formula	symmetry	case	method	remark	result
MgAsP	Cc, #9	temperature: 300	ML-r2SCAN	-	r2SCAN-BTE orientationally averaged lattice thermal conductivity at 300 K in the isotopically pure limit 8.3 W/m·K
ZnBe3Te4	P-43m	Te on Zn's site, in the growth that favours it most	ML-r2SCAN with HSE06 band edges	further charges may be stable	formation energy with the Fermi level at midgap 2.74 eV
ordered Mg0.25Zn0.75Te	P-43m, #215	-	ML-HSE06	-	electronic contribution to the dielectric constant 6.73
monolayer PdSe2 on As(01-12)	-	-	ML-r2SCAN+rVV10 with HSE06 band edges	this method failed a lab check	φBn 0.88 eV
amorphous NbGeTe (atomic ratio Nb:Ge:Te = 13:17:70)	-	-	ML-r2SCAN+rVV10	a learned potential made the glass	gravimetric density 5.46 g/cm3
Sn(100)/Y2O3(110) (bixbyite structure) interface	-	-	ML-r2SCAN+rVV10 with HSE06 band edges	-	φBn 2.09 eV
Y4CNSe2(001) surface	P2/m, #10	-	ML-r2SCAN	-	work function 4.24 eV
hexagonal MoN(10-10)/monoclinic SrNb2O6(101)	-	-	ML-r2SCAN+rVV10	this method failed a lab check	work of separation W_sep 1.61 J/m²
Si9Te3I9N7	Pca2_1, #29	-	ML-r2SCAN+rVV10	-	ΔHf -0.68 eV per atom
Al3Na4KSb2Te3Cl8	P-1, #2	-	ML-r2SCAN+rVV10	-	ΔHf -1.52 eV per atom
Mg4ZrMn7Cr7Mo7	C2/m	-	ML-r2SCAN	-	K0 102 GPa
BeAu2SiS4	I222	(010) surface, from the bulk band edges	ML-r2SCAN	-	VBM depth below vacuum 5.68 eV
Zn(0001)/Ga2O3(0001) (corundum structure) interface	-	-	ML-r2SCAN+rVV10	this method failed a lab check	work of separation W_sep 0.90 J/m²
Ga3RhSc3Ge2	P-62m, #189	-	ML-r2SCAN	-	ΔHf -0.85 eV per atom
VFePO6	P-1	-	ML-r2SCAN+U	-	average electron effective mass 10.7 m0
Nb2Se9	C2/c	-	ML-r2SCAN+rVV10	-	mh 3.4 m0
Zn4La3AgSr2	P-4m2, #115	-	ML-r2SCAN	-	plasma frequency 2.63 eV
Pd5Sn10Y6La4	Pmmm, #47	-	ML-r2SCAN	without LO-TO splitting	ω_max(Γ) 194 cm-1
orthorhombic Ba2PdF6(100)/tetragonal Ga2AsP(001) [zincblende (100)]	-	-	ML-r2SCAN+rVV10	this method failed a lab check	work of separation W_sep 0.86 J/m²
IrLaC(213) surface	P4_2/mmc, #131	-	ML-r2SCAN	-	γ_surf 1.44 J/m²
Al5Sc3Te(103) surface	I4/mmm, #139	-	ML-r2SCAN+rVV10	-	work function 3.86 eV
VZn3–3C-SiC(100) interface	-	-	ML-r2SCAN	-	γ_int 1.98 J/m²
ordered Hf1.5Zr0.5Ir3(101) surface	I4/mmm, #139	-	ML-r2SCAN	-	work function 4.21 eV
TiTaP3S12	R3c, #161	300 K	ML-r2SCAN	-	lattice thermal conductivity without isotope scattering 0.93 W/m·K